| crystal | symmetry | functional | elastic constant (C12) [GPa] |
|---|---|---|---|
| ThVO3 | Pnma | ML-r²SCAN+U | 126 |
| BaPt2GeP | I4/mmm | ML-r2SCAN | 62 |
| AsP4H6NO6 | P-6m2 | ML-r²SCAN+rVV10 | 22 |
| B4ZnPd3S8 | C2/m | ML-r2SCAN | 38 |
| CaCuSiRuO8 | C2/c | ML-r2SCAN | 84 |
| GaO | Imm2 | ML-r2SCAN | 50 |
| Ni2LuGaO5 | P6_3/mmc | ML-r2SCAN | 151 |
| Tl3AsS3 | P2_13 | ML-r²SCAN+rVV10 | 15 |
| Sc6Ni5Ge | Immm | ML-r2SCAN | 82 |
| Hf2NbSn | P4/mmm | ML-r2SCAN | 107 |
| Ba3MnN3 | P6_3/m | ML-r2SCAN | 27 |
| Hf3Cr2O8 | C2/m | ML-r²SCAN+U | 81 |
| K4HfF10 | I4/m | ML-r2SCAN | 23 |
| Be3CrN4 | Pmn2_1 | ML-r2SCAN | 118 |
| CaIr2GeAs | P4/nmm | ML-r2SCAN | 119 |
| LaPtIn6 | P4/mmm | ML-r2SCAN | 45 |
| Co3Rh4Sb | P4/mmm | ML-r2SCAN | 123 |
| NiPtCuGa | F-43m | ML-r2SCAN | 198 |
| BaFe2(As2O7)2 | C2/c | ML-r²SCAN+U | 36 |
| BaY3Ga12Ge2Au4 | P-4 | ML-r2SCAN | 56 |
| LaScCu2O6 | Pbcm | ML-r2SCAN | 102 |
| La2ScNi3Ge4 | P-4m2 | ML-r2SCAN | 57 |
| Sn5Zn5In | P-6m2 | ML-r2SCAN | 50 |
| KHoSiS4 | P212121 | ML-r²SCAN+rVV10 and r²SCAN | 17 |